WCuO4 (space group No. 65) by ML-HSE06 → predicted bandgap energy 2.49 eV
NiNa2H5 (space group No. 123) by ML-HSE06 → predicted bandgap energy 0.42 eV
HfTe2/1L MoSSe (Se side down) contact by ML-r²SCAN+rVV10 → unrelaxed work of adhesion 0.26 J/m^2
PtHg2Sn4Ag3Se12 (space group No. 146), (2-1-13) face by ML-r²SCAN+rVV10 → work function φ 5.19 eV
Fm-3m TiN(100) on top of F-43m InP(110) by ML-r²SCAN+rVV10 with HSE06 band edges (remark: this method failed a lab check) → Ec − EF at the interface 0.37 eV
La8Ca2Si3Ge3O26 (space group No. 44) by ML-DD-r²SCANH with spin-orbit coupling → predicted bandgap energy 7.06 eV
CsCr3Se3 (space group P63/m) by ML-HSE06 → predicted bandgap energy 1.78 eV
BeSiN2 (space group P3m1) by ML-r2SCAN → shear modulus G 179 GPa